Surrogate-model predictions

When Li<sub>i</sub>-Cu<sub>i</sub> in silicon is calculated with ML-predicted HSE, the binding energy (positive = bound) for neutral pair from neutral constituents is 0.41 eV.

When H<sub>i</sub>-Si<sub>O</sub> in monoclinic hafnium dioxide (space group P2<sub>1</sub>/c, #14) is calculated with estimated HSE, the binding energy (positive = bound) for neutral pair from neutral constituents is 3.45 eV.